# Predictions of a model fitted to DFT for materials that may not exist

Calculations on ZrH on top of SiGe(110) with ML-DFT (r2SCAN) yield an interfacial energy of -0.18 J/m². With ML-DFT (r2SCAN), we obtain for Sc5Sn3 on top of 3C-SiC(100) an interfacial energy of 1.64 J/m². With ML-DFT (r2SCAN), we obtain for Gd3Si5 on top of O-terminated diamond(111) an interfacial energy of -5.60 J/m². Calculations on LaPd5 on top of GaAs(100) with ML-DFT (r2SCAN) yield an interfacial energy of -0.15 J/m². With ML-DFT (r2SCAN), we obtain for NbC on top of c-BN(110) an interfacial energy of 3.54 J/m². Calculations on RhBi on top of ZnTe(001) with ML-DFT (r2SCAN) yield an interfacial energy of 0.61 J/m². With ML-DFT (r2SCAN), we obtain for Sc5Si3 on top of Si(100), with N segregated at the interface an interfacial energy of 0.21 J/m². Calculations on HfRh3 on top of CdTe(110) with ML-DFT (r2SCAN) yield an interfacial energy of 0.82 J/m². With ML-DFT (r2SCAN), we obtain for Cu3Se2 on top of BeTe(001) an interfacial energy of 0.29 J/m². With ML-DFT (r2SCAN), we obtain for YPd3 on top of β-Ga2O3(-201) an interfacial energy of -0.55 J/m². Calculations on Ta5Si3 on InGaAs2(110) with ML-DFT (r2SCAN) yield an interfacial energy of 1.39 J/m². With ML-DFT (r2SCAN), we obtain for LaRu2 on top of AlN(000-1) an interfacial energy of 1.28 J/m². Calculations on Nb3Ga on Si(110), with segregated Pt with ML-DFT (r2SCAN) yield an interfacial energy of -0.30 J/m². With ML-DFT (r2SCAN), we obtain for NiGa on top of Ga2AsP(110) an interfacial energy of 0.99 J/m². Calculations on ZrIr2 on top of AlGaN2(000-1) with ML-DFT (r2SCAN) yield an interfacial energy of 1.22 J/m². With ML-DFT (r2SCAN), we obtain for MoNi4 on top of InAlAs2(001) an interfacial energy of 0.74 J/m². With ML-DFT (r2SCAN), we obtain for YSn3 on top of F-terminated diamond(100) an interfacial energy of -3.38 J/m². Calculations on NiGa on top of ZnSe(001) with ML-DFT (r2SCAN) yield an interfacial energy of 1.04 J/m². Calculations on IrTe2 on InAlP2(001) with ML-DFT (r2SCAN) yield an interfacial energy of 0.65 J/m². With ML-DFT (r2SCAN), we obtain for VRh3 on top of AlN(0001) an interfacial energy of 2.24 J/m². With ML-DFT (r2SCAN), we obtain for YNi on top of 3C-SiC(100) an interfacial energy of 1.17 J/m². With ML-DFT (r2SCAN), we obtain for Nb5Sb4 on Ge(111) an interfacial energy of 0.83 J/m². With ML-DFT (r2SCAN), we obtain for Y3Ge5 on Ga2AsSb(001) an interfacial energy of -0.05 J/m². Calculations on Au2Bi on top of GaN(0001) with ML-DFT (r2SCAN) yield an interfacial energy of 1.09 J/m². With ML-DFT (r2SCAN), we obtain for Ti2AlN on top of SiGe(100) an interfacial energy of -0.20 J/m². With ML-DFT (r2SCAN), we obtain for VIr on top of InAs(100) an interfacial energy of 1.19 J/m². With ML-DFT (r2SCAN), we obtain for CrGe on top of CdS(10-10) an interfacial energy of 1.25 J/m². With ML-DFT (r2SCAN), we obtain for YIn3 on top of Ga2AsP(001) an interfacial energy of 0.18 J/m². With ML-DFT (r2SCAN), we obtain for YH2 on top of CdSe(0001) an interfacial energy of -1.36 J/m². With ML-DFT (r2SCAN), we obtain for SrVO3 on c-BN(001) an interfacial energy of -0.37 J/m². Calculations on Li on top of AlGaN2(10-10) with ML-DFT (r2SCAN) yield an interfacial energy of -0.11 J/m². Calculations on Ga on top of In2AsP(001) with ML-DFT (r2SCAN) yield an interfacial energy of 0.40 J/m².